Estimated by a model fitted to DFT

A nearest-neighbor pair of an O vacancy and an As_O substitution in quartz (SiO2) (P3221) was studied in ML-predicted HSE06 (remark: shallow levels aren't counted), where its +4/+3 transition level relative to the CBM (downward) equals 7.74 eV.
Within estimated HSE06, the Cu_i-F_i complex in BN (F-43m) (remark: shallow levels aren't counted) is found to have a +2/+1 transition level relative to the CBM (downward) of 5.64 eV.
Within estimated HSE06, substitutional Fe on the C site directly beside an empty C lattice site in 4H-SiC (P63mc) (remark: shallow levels aren't counted) is found to have a +2/+1 level below the conduction band minimum of 2.17 eV.
Within ML-estimated HSE06, an extra Li atom between lattice sites and the C interstitial on neighbouring sites in silicon (remark: shallow levels aren't counted) is found to have a depth of the +1/0 level below the CBM of 0.62 eV.
C on O's site next to Ta on Al's site in alpha-Al2O3 was studied in surrogate HSE06 (remark: shallow levels aren't counted), where its distance of the -2/-4 level below the conduction band equals 0.01 eV.